compound & functional & remark & static dielectric constant \\
\hline
melt-quenched amorphous Fe$_{35}$Si$_{54}$H$_{11}$ (at.%, mass density 2.581 g cm⁻³) & ML-r2SCAN meta-GGA & a learned potential made the glass & 18.2 \\